Q: What does ML-r2SCAN give for Y12Ta8C19 [R3m]?
A: The modulus of elasticity in shear is 122 GPa.

Q: What does ML-r2SCAN+rVV10 give for amorphous Si52Al33Ca15 oxide (remark: a learned potential made the glass)?
A: The formation energy is -3.1 eV atom⁻¹.

Task: estimate the ML-r2SCAN result for Be9Cd3Te8Se4 [Cm].
Answer: isotopically pure average lattice thermal conductivity at room temperature (r2SCAN, BTE) 8 W/mK

Task: estimate the ML-r2SCAN result for ScPdCu4 [F-43m].
Answer: electron-phonon resistivity at 300 K 15 μΩ-cm